According to an ML model of a dielectric-dependent hybrid + SOC, the AgNbO₃/KNbO₃ heterojunction on KSbO₃(001) (remark: this method failed a lab check) has a conduction-band offset (second layer minus the first layer) of -0.05 eV.

At the ML model of a dielectric-dependent hybrid + SOC level, the LaₓBi₁₋ₓInO₃ (x = 0.5)/LaInO₃ heterojunction on KTaO₃(001) (remark: this method failed a lab check) shows a conduction-band offset (second layer minus the first layer) of 0.27 eV.

According to an ML model of a dielectric-dependent hybrid + SOC, the CaSnO₃/BaₓSr₁₋ₓTiO₃ (x = 0.5) heterojunction on K₀.₅Ag₀.₅Ta₀.₂₅Nb₀.₇₅O₃(001) (remark: this method failed a lab check) has a conduction-band offset (second layer minus the first layer) of -0.56 eV.

According to an ML model of a dielectric-dependent hybrid + SOC, β-Al2O3/β-Al1.25In0.25Ga0.5O3 on β-Al0.5Ga1.5O3(001) (remark: this method failed a lab check) has a conduction-band offset (second layer minus the first layer) of -1.17 eV.

At the ML model of a dielectric-dependent hybrid + SOC level, the BaₓCa₁₋ₓZrO₃ (x = 0.5)/LaInₓLu₁₋ₓO₃ (x = 0.5) heterojunction on La₀.₅Bi₀.₅In₀.₅Y₀.₅O₃(001) (remark: this method failed a lab check) shows a conduction-band offset (second layer minus the first layer) of 1.10 eV.

According to an ML model of a dielectric-dependent hybrid + SOC, the BaSnO₃/PbHfₓGe₁₋ₓO₃ (x = 0.25) heterojunction on NdScO₃(001) (remark: this method failed a lab check) has a conduction-band offset (second layer minus the first layer) of 0.69 eV.

At the ML model of a dielectric-dependent hybrid + SOC level, the KNbₓSb₁₋ₓO₃ (x = 0.25)/Ba₀.₅Pb₀.₅Hf₀.₇₅Ti₀.₂₅O₃ heterojunction on YInO₃(001) (remark: this method failed a lab check) shows a conduction-band offset (second layer minus the first layer) of 1.87 eV.

At the ML model of a dielectric-dependent hybrid + SOC level, PbSnO3/BaZrO3 on LaScO3(001) (remark: this method failed a lab check) shows a conduction-band offset (second layer minus the first layer) of 1.41 eV.

According to an ML model of a dielectric-dependent hybrid + SOC, the β-(AlₓGa₁₋ₓ)₂O₃ (x = 0.375)/β-AlₓIn₁₋ₓGaO₃ (x = 0.75) heterojunction on β-Al₀.₂₅Ga₁.₇₅O₃(010) (remark: this method failed a lab check) has a conduction-band offset (second layer minus the first layer) of -0.28 eV.

According to an ML model of a dielectric-dependent hybrid + SOC, CaTi0.75Ge0.25O3/PbTiO3 on Ba0.5Sr0.5Sn0.5Ge0.5O3(001) (remark: this method failed a lab check) has a conduction-band offset (second layer minus the first layer) of -0.31 eV.

At the ML model of a dielectric-dependent hybrid + SOC level, the La₀.₅Bi₀.₅Ga₀.₇₅In₀.₂₅O₃/LaGaO₃ heterojunction on PbSnO₃(001) (remark: this method failed a lab check) shows a conduction-band offset (second layer minus the first layer) of 0.83 eV.

At the ML model of a dielectric-dependent hybrid + SOC level, the β-(AlₓGa₁₋ₓ)₂O₃ (x = 0.375)/β-(AlₓGa₁₋ₓ)₂O₃ (x = 0.75) heterojunction on β-Ga₂O₃(010) (remark: this method failed a lab check) shows a conduction-band offset (second layer minus the first layer) of 0.69 eV.

At the ML model of a dielectric-dependent hybrid + SOC level, β-Al1.5In0.5O3/β-Ga2O3 on β-Al1.25In0.25Ga0.5O3(001) (remark: this method failed a lab check) shows a conduction-band offset (second layer minus the first layer) of -0.78 eV.

According to an ML model of a dielectric-dependent hybrid + SOC, the PbGeO₃/NaSbO₃ heterojunction on LSAT(001) (remark: this method failed a lab check) has a conduction-band offset (second layer minus the first layer) of 0.99 eV.

At the ML model of a dielectric-dependent hybrid + SOC level, the LaₓBi₁₋ₓScO₃ (x = 0.5)/BaTiₓGe₁₋ₓO₃ (x = 0.25) heterojunction on Ba₀.₅Pb₀.₅TiO₃(001) (remark: this method failed a lab check) shows a conduction-band offset (second layer minus the first layer) of -1.64 eV.

According to an ML model of a dielectric-dependent hybrid + SOC, β-Al0.75Ga1.25O3/β-In0.25Ga1.75O3 on β-Al1.5Ga0.5O3(−201) (remark: this method failed a lab check) has a conduction-band offset (second layer minus the first layer) of -0.79 eV.